crystal, space group, case, theory, remark, result
BaCa₂(SiO₃)₂F₂, Cmcm, K dopant on a Ba site, ML-r²SCAN with HSE06 band edges, further charges may be stable, transition level ε(0/−1) measured from the VBM 1.50 eV
SrNi₂P₄, Fddd, -, ML-r2SCAN, -, room-temperature resistivity 42.5 μΩ-cm